| Compound | Method | Remark | Static relative permittivity |
|---|---|---|---|
| amorphous SnGeSeS (atomic ratio Sn:Ge:Se:S = 36:13:17:34) | ML-r2SCAN | a learned potential made the glass | 25 |
| amorphous Zr–Mg–La–O–N (21 at.% Zr, 17 at.% Mg, 6.7 at.% La, 27.6 at.% O and 27.6 at.% N) | ML-r2SCAN | a learned potential made the glass | 23 |